Q: What does ML-RPBE give for the (010) La3Ni2Pd3 surface (space group #63)?
A: The adsorption energy of H2O by RPBE is -0.45 eV.

Q: What does ML-RPBE give for the (0001) Pd2Sr6Zn surface (space group #162)?
A: The adsorption energy of O by RPBE is -2.03 eV.